1. ScWN$_{3}$ (P2$_{1}$/m, monoclinic), Al incorporated on the Sc sublattice (AlSc): ML-HSE06 hybrid DFT (remark: further charges may be stable) charge-state transition level (0/1+) referenced to the VBM 0.13 eV
2. In0.375Ga0.625As/InAs0.4375P0.5625 on AlSb(001): ML-HSE06 + spin-orbit coupling (remark: this method failed a lab check) conduction band offset of InAs$_{0.4375}$P$_{0.5625}$ with respect to In$_{0.375}$Ga$_{0.625}$As 0.22 eV